Surrogate-model predictions

With ML-predicted r2SCAN, we obtain for mobile interstitial Ni in charge state 0 in β-Ga2O3 a migration barrier of 0.33 eV.
Calculations on Ga on the Al sublattice adjacent to an interstitial N atom in alpha-Al2O3 [R-3c] with ML-predicted HSE06 (remark: shallow levels aren't counted) yield a charge transition level (-1/-3) below the conduction band minimum of 0.39 eV.
Calculations on substitutional La on the Zn sublattice beside substitutional Al on the Zn sublattice in InGaZnO4 [P2/m] (an ordered alloy) with ML-estimated HSE06 yield a binding energy of the pair in charge state +2 of -0.22 eV.
With ML-estimated HSE06, we obtain for the Se_Ge-O_i complex in SiGe, ordered as zinc blende (the real alloy is random) (remark: shallow levels aren't counted) a transition level below conduction band (+1/0) of 0.4 eV.
With ML-predicted HSE06, we obtain for a single Re atom replacing Zr immediately neighbouring Ti on the Zr sublattice in monoclinic ZrO2 (remark: shallow levels aren't counted) a thermodynamic +2/+1 level above the valence band of 2.83 eV.
With ML-predicted HSE06, we obtain for interstitial Be paired with a Cl interstitial in zinc-blende InP a charge-neutral pair binding energy of 1.64 eV.
Calculations on interstitial Ga atoms carrying total charge +3 in zinc-blende AlAs with ML-predicted r2SCAN yield an energy barrier for diffusion (excluding formation) of 1.16 eV.
With estimated HSE06, we obtain for a nearest-neighbor pair of substitutional Y on the Mo sublattice and a F atom occupying a S site in bulk 2H-MoS2 (remark: shallow levels aren't counted) a ε(0/-1) − E_V of 0.4 eV.
With ML-estimated r2SCAN, we obtain for Sb(i)(+3) in ZrSiO4 [I41/amd] (zircon-type) a diffusion barrier of 0.99 eV.
Calculations on the nearest-neighbour configuration of As at a site normally held by B and one Hf atom in place of a host B atom in h-BN [P63/mmc] with ML-estimated HSE06 yield an energy released by the reaction As_B(+2) + Hf_B(+1) → As_B–Hf_B(+3) of -1.42 eV.
Calculations on bromine in place of one oxygen atom paired with an oxygen vacancy in bixbyite In2O3 with ML-estimated HSE06 (remark: shallow levels aren't counted) yield a ε(+2/+1) measured down from the conduction band edge of 0.21 eV.
Calculations on interstitial H diffusion in ZnTe [F-43m] (zinc-blende, charge +1) with estimated HSE06 yield a migration energy of 0.53 eV.